{"formula": "LuCl3 homobilayer", "xc": "ML-r2SCAN+rVV10", "remark": "this method failed a lab check", "separation energy per unit area [J m-2]": 0.17}
{"formula": "RaSrMoSe2SO12", "sg": "P-1", "xc": "ML-r²SCAN", "formation energy from the elements [eV per atom]": -1.9}
{"formula": "Rb4Ca3Zn", "sg": "P4/mmm", "xc": "ML-r²SCAN", "predicted energy band gap [eV]": 0.0}
{"formula": "amorphous 59PbO–29WO3–12TeO2 (mol%)", "xc": "ML-r2SCAN+rVV10", "remark": "a learned potential made the glass", "mass density ρ_m [g cm⁻³]": 7.5}
{"formula": "Mn5CdSb3", "sg": "P4/nmm", "xc": "ML-r²SCAN", "resistivity ρ at 300 K [micro-ohm cm]": 79}
{"formula": "Mn in an hcp Co matrix (T = 400 K)", "xc": "ML-r²SCAN", "segregation free energy at grain boundaries (ΔF_seg) [eV]": -0.2}
{"formula": "SrHfO3/CaSnO3 on SrTiO3(001)", "xc": "an ML model of a dielectric-dependent hybrid with spin–orbit coupling", "remark": "this method failed a lab check", "hole barrier from the first layer into the second layer [eV]": 0.4}
{"formula": "La6CoAg2", "sg": "P21/c", "xc": "ML-r²SCAN", "predicted energy band gap [eV]": 0.0}